ML estimates for materials that may not exist (not first-principles results)

Q: What does ML-r2SCAN+rVV10 give for a Sb (01-12) contact to single-layer MoSSe (S side down)?
A: The rigid work of separation is 0.4 J/m².

Q: What does ML-r2SCAN+rVV10 give for monolayer GaTe on Pb(111)?
A: The rigid work of separation is 0.3 J/m².

Q: What does ML-r2SCAN+rVV10 give for monolayer WSi2N4 on Ni(111)?
A: The rigid work of separation is 0.5 J/m².

Q: What does ML-r2SCAN+rVV10 give for a 1T-TaSe2 contact to single-layer GeS?
A: The rigid work of separation is 0.3 J/m².